Estimates, from a fitted model

# ML-estimated fundamental gap [electron volts]; ML-estimated thermal conductivity [W m⁻¹ K⁻¹]; ML-estimated volume per atom V₀ [Å³]
Rb6Pt3C2F20: 3.27 0.81 16.81
CoFeO2: 2.52 7.6 10.51
Au3LiTe4Ti: 0.84 0.81 26.5
C2/m FInS4Sb2: 1.81 0.93 22.8
Cd3As0.87P1.13: 0.26 1.79 23.8
SnI1.98Ti0.02: 2.20 0.65 38.5
BBaLaO4: 5.86 2.02 14.54
Ge0.9Si0.1O2: 5.14 8.0 12.76